Crystal	Symmetry	Case	Functional	Remark	Result
amorphous ZrO$_2$ with a PdTa metal gate	-	-	ML-r²SCAN	a learned potential made the glass	unrelaxed work of separation 2.61 J/m²
TaNi$_2$(001) on a ZnO$_2$H$_2$(101) substrate	-	-	ML-r2SCAN+rVV10	this method failed a lab check	work of separation 1.77 J/m²
Tb$_4$TaMn$_2$Nb$_2$Al$_{15}$	Cm	-	ML-r²SCAN	-	energy of formation -0.43 eV/atom
YB12 on SiGe(110)	-	-	ML-r²SCAN	-	interface energy 1.44 J/m²
amorphous Al40Ti36Si24 oxynitride with 20% N	-	-	ML-r²SCAN	a learned potential made the glass	formation energy -2.62 eV/atom
Mn$_{12}$TeRh$_3$N$_4$	Pmmm	-	ML-r²SCAN	-	mean linear thermal expansion at 300 K 11.3 ppm/K
HfBeB	P$\bar{6}$m2	-	ML-r²SCAN	-	energy of formation -0.64 eV/atom
non-crystalline Al-Hf-Sr-O-N (cation ratio Al:Hf:Sr = 76:20:4, N/(N+O) = 0.26)	-	-	ML-r2SCAN+rVV10	a learned potential made the glass	density 4.84 g/cm³
amorphous silicon yttrium lanthanum oxynitride (Si$_{0.73}$Y$_{0.23}$La$_{0.04}$O$_{0.933}$N$_{0.622}$)	-	-	an ML model of a learned potential	-	density 3.53 g/cm³
LaAg2Al2	I4/mmm	-	ML-r²SCAN	-	energy of formation -0.37 eV/atom
C6H4Cl2N2MgS	Pmma	-	ML-r2SCAN+rVV10 and HSE06	-	static permittivity 4.23
a-Hf$_{0.82}$Al$_{0.09}$Nb$_{0.09}$O$_x$	-	-	ML-r2SCAN+rVV10	a learned potential made the glass	formation energy -3.61 eV/atom
ScMoO$_4$Br	C2/m	-	ML-r²SCAN	-	hole mass 1.66 m_e
WSi$_2$N$_4$ monolayer contacted by TiN(100)	-	-	ML-r2SCAN+rVV10	-	unrelaxed work of separation 0.46 J/m²
Fe$_{0.68}$Ir$_{0.21}$B$_{0.11}$ amorphous alloy	-	-	ML-r²SCAN	a learned potential made the glass	density 10.58 g/cm³
CrRh6Bi	P4/mmm	-	ML-r²SCAN	-	bulk modulus 212 GPa
(10$\bar{1}$1)-oriented RhLaO$_3$ surface	P6$_3$22	-	ML-r²SCAN	-	ionization energy 3.63 eV
La$_4$InSi$_3$	Pmm2	-	ML-r²SCAN	-	energy of formation -0.75 eV/atom
MgCu2Au8	C2/m	-	ML-r²SCAN	-	bulk modulus 142 GPa
neodymium hafnium oxide	Fd$\bar{3}$m	-	ML-r2SCAN, quasi-harmonic to first order	-	mean linear thermal expansion at 300 K by r2SCAN 10.0 10⁻⁶/K
GeSiO4	P3121	C on O's site	ML-HSE	further charges may be stable	transition level above valence band (+1/0) 2.72 eV
monolayer GaTe on Tl(0001)	-	-	ML-r2SCAN+rVV10 with HSE06 band edges	this method failed a lab check	electron barrier 0.34 eV
HfCu2GePt2	P4/nmm	-	ML-r²SCAN	-	phonon-limited resistivity at 300 K 23.6 μΩ cm
La$_2$SeI$_2$ in bilayer form	-	-	ML-r2SCAN+rVV10	this method failed a lab check	work of separation 0.206 J/m²